# Estimates from a network trained on simulations for possibly hypothetical materials (not simulated directly)

Ni3CaO4 [Pm-3n]; ML-r2SCAN+U+rVV10; shear modulus: 103 GPa
TlNd3N [Pm-3m]; ML-DFT (r2SCAN); shear modulus: 56 GPa